Machine-learning estimates for known or invented materials (not simulated directly)

With ML-r2SCAN and r2SCAN+rVV10, we obtain for BiSb3Te4Br4 [Pnma, #62] a total (electronic + ionic) dielectric constant of 42.2.
Calculations on N at the O position in Sr2Ta2O7 (strontium pyrotantalate) [C2/m, #12] with ML-r2SCAN with HSE06 band edges (remark: further charges may be stable) yield a charge-state transition level (0/−1) referenced to the VBM of 2.34 eV.
With ML-r2SCAN meta-GGA, we obtain for a-Si0.46Al0.37P0.17O1.9 (remark: a learned potential made the glass) a static dielectric constant of 4.69.
With ML-r2SCAN meta-GGA, we obtain for the (0 0 1) surface of DyZrGe [P4/nmm, #129] a ΔE_H* (r2SCAN) of -0.36 eV.
With ML-r2SCAN with HSE06's shift, we obtain for amorphous In54Al21Sn16Mg9 oxide (remark: a learned potential made the glass; this method failed a lab check) an estimated Tauc gap energy E_T of 2.59 eV.
With ML-HSE06 + spin-orbit coupling, we obtain for the GeSn (Sn content 3.125%)/gallium arsenide interface, strained to Ge (001) (remark: this method failed a lab check) a conduction band step from Ge0.96875Sn0.03125 to GaAs of 0.03 eV.
Calculations on CaPd6CdC [P4mm, #99] with ML-r2SCAN meta-GGA yield an estimated bandgap energy of 0.00 eV.
Calculations on Fe at the Li position in Li6NI3 [Ibca, #73] with ML-r2SCAN with HSE06 band edges (remark: further charges may be stable) yield a charge-state transition level (0/−1) referenced to the VBM of 3.45 eV.